These calculated values have been blurred a little, so none is exact

Task: estimate the approximate hybrid DFT (HSE06) result for N migration by the vacancy mechanism in HfO2 (Pca21) (polar orthorhombic, on O's site, paired with a vacancy of O, charge -1) (remark: The program warned of excitonic_instability at the lowest form or on the highest hop, so an electronic state may not be the lowest; At the highest saddle the closed shell isn't the lowest electronic state; If the spin changes on the way, to 2 unpaired electrons, the barrier in HSE06 could be as low as 3.03 eV).
Answer: migration barrier along [0 0 1] 3.42 eV